Wherever a method is named below, the value is a machine-learned estimate of what it would give, not a calculation or measurement. Some random noise has been added.

Modelling Nb(110) on Si-terminated La2SiO5(010) with an amount of carbon equivalent to 0.38 ML where the two meet (remark: this method failed a lab check: a work of adhesion's change between two substrates) with ML-predicted r2SCAN+rVV10, one finds that the relaxed separation work is 1.1 J/m^2.
For a system consisting of a film of Nb(110) on TiN(110) with 6.8e14 fluorine atoms per square centimetre at the interface (remark: not checked against measurements), the ML-predicted DFT (r2SCAN) work of separation is 1.7 J/m^2.
The ML-predicted r2SCAN+rVV10 result for the interfacial work of separation (both surfaces relaxed, impurity retained by the one that binds it more strongly) of the Pb(001)/LiNbO3(11-20) interface with 9.8e14 hydrogen atoms per square centimetre (remark: this method failed a lab check: a work of adhesion's change between two substrates) is 0.36 J/m^2.
This section concerns the interface between Ni(001) and Y2SiO5(-111) containing an amount of sulfur equivalent to 0.38 ML (remark: not checked against measurements), whose film-substrate work of separation (including relaxation, with the impurity remaining on the surface where it is more stable) in ML-predicted DFT (r2SCAN) is 0.18 J/m^2.
The value we adopt for the ML-predicted r2SCAN+rVV10 work of separation of TiN(001) on MoSi2(001) with 1.2e15 atoms/cm² of carbon where the two meet (remark: this method has passed no lab check, and failed one on pairs that react) is 0.3 J/m^2.
Result for the interface between CuAu(101) and LiF(001) containing zirconium at a coverage of 0.42 ML (remark: this method failed a lab check: a work of adhesion's change between two substrates), ML-predicted r2SCAN+rVV10 level, relaxed work of separation: about 1.03 J/m^2.
Entry for a layer of Ca(111) on a substrate of Sc2O3(110) with 8.1e14 atoms/cm² of titanium sandwiched between them (remark: this method failed a lab check: a work of adhesion's change between two substrates): ML-predicted r2SCAN+rVV10 relaxed film-substrate work of separation = 1.5 J/m^2.
The ML-predicted DFT (r2SCAN) data give the relaxed separation work for the Cu(111)/MoSi-terminated Mo3Si(001) interface with nitrogen at a dose of 2.1e14 cm^-2 (remark: not checked against measurements) as 2.7 J/m^2.
Q: What is the ML-predicted r2SCAN+rVV10 relaxed work of separation (impurity left on the energetically preferred surface) for an overlayer of Cd(0001) on B-terminated ScB2(11-21) with 13.1 atoms/nm² of sulfur at the buried interface (remark: this method has passed no lab check, and failed one on pairs that react)? A: 0.78 J/m^2.
The predicted relaxed work of separation (cost per unit area of detaching the film, with the impurity on the more favourable face) for an overlayer of Pb(111) on Al-terminated Ti2AlC(0001) with hydrogen at a coverage of 1.14 ML at the buried interface (remark: not checked against measurements), using ML-predicted DFT (r2SCAN), is 0.6 J/m^2.
With the ML-predicted DFT (r2SCAN) functional, the relaxed interfacial work of separation for Ni(111) on LaInO3(100) with 0.35 ML of carbon between them (remark: not checked against measurements) works out to about 1.38 J/m^2.
System: an overlayer of Nb(110) on YB-terminated YB2(11-21) with titanium at 11.5 atoms per nm² at the buried interface (remark: not checked against measurements); functional: ML-predicted DFT (r2SCAN); relaxed work of separation (impurity left on the energetically preferred surface): 3.39 J/m^2.
In the case of Tl(0001) on TaN-terminated Ta2N(11-21) with a sheet density of 8.8e14 carbon atoms per cm² where the two meet (remark: this method has passed no lab check, and failed one on pairs that react), the impurity-modified work of separation from ML-predicted r2SCAN+rVV10 is 1.3 J/m^2.
The table lists the ML-predicted r2SCAN+rVV10 work of separation (relaxed separated slabs minus the joined interface, per unit area, with the impurity on its preferred side) for the Cd(0001)-on-B-terminated ZrB2(0001) interface carrying 1.2e15 atoms/cm² of oxygen (remark: this method has passed no lab check, and failed one on pairs that react) as 0.81 J/m^2.
Modelling W(110) in contact with CaF2(111) across an interface containing 11.8 atoms of chromium per square nanometre (remark: not checked against measurements) with ML-predicted DFT (r2SCAN), one finds that the work of adhesion (energy per area to part the interface into relaxed surfaces, leaving the impurity where the energy is lower) is 0.8 J/m^2.
For a system consisting of Cd(0001)/RhSi(001) with 7.3 sulfur atoms per square nanometre between film and substrate (remark: not checked against measurements), the ML-predicted DFT (r2SCAN) separation energy per unit area (after relaxation, impurity kept on the side that minimizes the energy) is about 0.5 J/m^2.
